Surrogate-model predictions

monoclinic ZrO2, Y_Zr–Fe_Zr pair
functional: ML-estimated hybrid DFT (HSE06)
E_bind for Fermi level at the host's own trapped hole's level (isolated defects minus complex): 0.4 eV

polar orthorhombic HfO2 (Pca2_1), Ca_Hf–Al_Hf pair
functional: estimated hybrid DFT (HSE06)
E_bind for Al_Hf^- + Ca_Hf^0 → (Al_Hf–Ca_Hf)^- (isolated defects minus complex): 1.24 eV

Ga1 N1, H_i–Ga_i pair
functional: surrogate hybrid DFT (HSE06)
remark: shallow levels aren't counted
transition level (4+/2+) above E_v: 0.91 eV

4H-SiC (P6_3mc), F_i–O_Si pair
functional: surrogate hybrid DFT (HSE06)
remark: shallow levels aren't counted
acceptor level (0/-) below E_c: 0.95 eV